Rough figures, taken from calculations and perturbed at random.

Estimated shift in band alignment of silicon with respect to Si<sub>0.75</sub>Ge<sub>0.25</sub> for carbon occupying germanium or silicon sites at the interface of silicon grown on (001)-oriented Si<sub>0.75</sub>Ge<sub>0.25</sub> (2D concentration of 1.66×10¹⁴ atoms per cm²) (remark: the alloy is an ordered stand-in) (approximate r²SCAN): about 0.0 eV.
For the (+1/−1) charge transition level above the VBM for the Zr–O complex (Zr<sub>Ga</sub>–O<sub>i</sub>) in monoclinic gallium oxide, the approximate HSE value is about 2.13 eV.
The (+1/0) charge transition level below the CBM for a Ti substitutional on Hf in monoclinic hafnium oxide (No. 14), according to approximate HSE, is 5.0 eV.
According to approximate HSE06+SOC, the valence band discontinuity ΔE<sub>v</sub> (positive if higher in In<sub>0.1875</sub>Al<sub>0.625</sub>Ga<sub>0.1875</sub>N) for the In<sub>0.1875</sub>Al<sub>0.625</sub>Ga<sub>0.1875</sub>N/GaN heterojunction, (0001) orientation, at the in-plane lattice constant of GaN (remark: this method failed a lab check: barrier for holes) equals -0.24 eV.
When the C–vacancy complex (C<sub>B</sub>–V<sub>N</sub>) in boron nitride (No. 216) (remark: C_B–v_N(-2) can rearrange into a lower defect; the host may rearrange around C_B–v_N(-2); C_B–v_N can rearrange into a lower defect) is treated with approximate HSE, the (0/−2) charge transition level above the VBM is about 4.99 eV.
For a system consisting of the GaAs<sub>0.8125</sub>P<sub>0.1875</sub>/In<sub>0.125</sub>Al<sub>0.875</sub>As heterojunction, (001) orientation, at the in-plane lattice constant of GaAs, the approximate HSE06+SOC conduction band discontinuity ΔE<sub>c</sub> (positive if higher in In<sub>0.125</sub>Al<sub>0.875</sub>As) is -0.1 eV.
The approximate r²SCAN prediction for the pairing energy (H<sub>i</sub>[0] + H<sub>i</sub>[0] → (H<sub>i</sub>–H<sub>i</sub>)[0], isolated defects minus complex) of interstitial H next to interstitial H in Cu2O (Pn-3m) is 0.41 eV.
What does approximate r²SCAN+rVV10 with HSE06 band edges give for the valence band discontinuity ΔE<sub>v</sub> (positive if higher in K<sub>2</sub>SnCl<sub>6</sub>) of rhombohedral B(11-20) with a cubic K<sub>2</sub>SnCl<sub>6</sub>(110) overlayer? -4.0 eV.
Next is F migration by the interstitial mechanism in Ga2O3 (C2/m, β-phase, charge +1) (remark: The lowest form's or the saddle's largest moves, in the smaller cell and then in HSE06, add up to over 0.8 Å, so HSE06's value is less sure; At the highest saddle the closed shell isn't the lowest electronic state), where approximate HSE puts the E<sub>m</sub> along [0 1 0] at about 2.3 eV.
For reference, the approximate r²SCAN 3D migration energy E<sub>m</sub> (upper bound) for migration of the C interstitial in orthorhombic yttrium fluoride (No. 62, q = -2, unpaired electrons: 2) is 1.67 eV.
Checked the approximate r²SCAN segregation energy from bulk GaAs for the Si-for-Ga or Si-for-In substitution at the heterointerface of In<sub>0.25</sub>Ga<sub>0.75</sub>As on (001)-oriented GaAs (2D concentration of 0.78×10¹⁴ atoms per cm²) and got about -0.06 eV.
The predicted valence band discontinuity ΔE<sub>v</sub> (positive if higher in MgS) for the MgS/ZnS<sub>0.4375</sub>Te<sub>0.5625</sub> heterojunction, (001) orientation, at the in-plane lattice constant of GaAs, using approximate HSE06+SOC, is about -2.55 eV.
